Approximate values from a learned model for real and hypothetical materials (not simulated directly)

At the ML-r²SCAN+rVV10 level, triclinic C15H11BrO4 in P-1 shows an E_form of -0.21 eV/atom.